# ML estimates for materials that may not exist (not calculations)

With ML-r2SCAN meta-GGA, we obtain for Li2CdSiO4 (I-42m) a static relative permittivity of 7.6. With ML-r2SCAN meta-GGA, we obtain for Sn$_2$MgGeTe$_2$S$_2$ (C2) a static relative permittivity of 71.